Estimated by a model fitted to DFT

ML-predicted r2SCAN+rVV10 predicts that a tetragonal Ti₂N(110)/cubic Si(110) junction (remark: this method failed a lab check: work of separation) has an ideal work of separation (W_sep) of 4.32 J m-2. ML-predicted r2SCAN+rVV10 predicts that a CaCu5-type ThIr₅(112̄1)/bcc W(110) junction has an ideal work of separation (W_sep) of 5.36 J m-2. ML-predicted r2SCAN+rVV10 predicts that an orthorhombic Ca₂Si(001)/rhombohedral Al₂O₃(011̄2) junction has an ideal work of separation (W_sep) of 1.14 J m-2. ML-predicted r2SCAN+rVV10 gives a tetragonal FePt(101)/cubic CdSe(110) junction (remark: this method failed a lab check: work of separation) an ideal work of separation (W_sep) of 1.3 J m-2.